## BaAgCuSiTe4 (P63/m)
ML-r²SCAN results
static k value: 13

## Nb<sub>5</sub>Li<sub>5</sub>SeO<sub>18</sub> (P3, trigonal)
ML-r2SCANh results
static k value: 35

## ordered Zn<sub>2</sub>Te<sub>0.5</sub>SeS<sub>1.5</sub> (Pnma, orthorhombic)
ML-r2SCAN+rVV10 results
static k value: 10

## Mg<sub>2</sub>IO<sub>4</sub> (P-1, triclinic)
ML-PBEsol+U results
static k value: 10

## AgScSe<sub>2</sub>O<sub>8</sub> (C2/m, monoclinic)
ML-r²SCAN results
static k value: 10

## VMnLiRb<sub>2</sub>Cl<sub>10</sub> (Immm, orthorhombic)
ML-r2SCAN+U+rVV10 and HSE06 results
static k value: 11

## WMo2S6 (P3m1)
ML-r2SCAN and r2SCAN+rVV10 results
static k value: 11

## Ba3Dy2O6 (I4/mmm)
ML-r2SCAN0 results
static k value: 24

## BiMg<sub>4</sub>NTe (I4mm, tetragonal)
ML-r2SCAN and r2SCAN+rVV10 results
static k value: 20

## TiPbO<sub>4</sub> (C2/c, monoclinic)
ML-HSE06 results
static k value: 31

## YMo<sub>3</sub>B<sub>4</sub>O<sub>12</sub> (R32, rhombohedral)
ML-r2SCAN+U and HSE06 results
static k value: 10

## TiCuBiO<sub>4</sub> (Pca2<sub>1</sub>, orthorhombic)
ML-r²SCAN results
static k value: 46